Rough figures, taken from calculations and perturbed at random

With approximate HSE06 hybrid DFT, we obtain for a C–Sn defect pair (C_{Ga}–Sn_{Ga}) in wurtzite GaN [P6_3mc] a binding energy for C_{Ga}^1+ + Sn_{Ga}^1+ + 2 e⁻ → (C_{Ga}–Sn_{Ga})^0 (> 0 is attractive) of 1.4 eV.